interface of SiGe (Ge fraction 0.03125) with Si, (001) orientation, at the in-plane lattice constant of Si0.5Ge0.5 / ML-HSE06+SOC (remark: this method failed a lab check) / electron barrier from the first layer into the second layer -0.02 eV
Zn0.1875Cd0.4375Mg0.375S/Cd0.375Mg0.625S on Zn0.3125Cd0.6875Se(110) / ML-HSE06+SOC (remark: this method failed a lab check) / electron barrier from the first layer into the second layer 0.21 eV